{"compound": "Ca3AlTi2Ge3O14F", "space_group": "P-1", "method": "ML-r2SCAN+SOC", "spin-splitting energy ΔE (CB) [meV]": 0.0}
{"compound": "BaGe(SO4)3", "space_group": "R3c", "method": "ML-r2SCAN+SOC", "spin-splitting energy ΔE (CB) [meV]": 0.0}